These calculated values have been blurred a little, so none is exact.

Applied to Fe_{i} diffusion in hexagonal BeO (P6_3mc, wurtzite, net charge 0, unpaired electrons: 2), approximate HSE06 gives the E_mig within the (0 0 1) plane as about 0.50 eV.
This section concerns diffusion of Se-site S via Se vacancies in cubic ZnSe (F-43m, zinc-blende, doubly positive), whose barrier to long-range migration in three dimensions in approximate HSE06 is 1.63 eV.
With approximate HSE06, the barrier to long-range migration in three dimensions for diffusion of C-site B via C vacancies in cubic C (Fd-3m, diamond-cubic, singly negative, unpaired electrons: 2) is 4.04 eV.
Using approximate r2SCAN, we find that the E_mig within the (0 0 1) plane for Sb_{i} diffusion in tetragonal SnO (P4/nmm, tetragonal, singly negative) is 0.59 eV.
